## orthorhombic Ca$_{7}$Ge$_{3}$O$_{2}$ (space group Cmmm, orthorhombic)
ML-r2SCAN results
heat of formation: -1.5 eV atom⁻¹

## Y5Ag6AuIO15 (space group Fm-3m)
ML-r2SCAN results
heat of formation: -1.8 eV atom⁻¹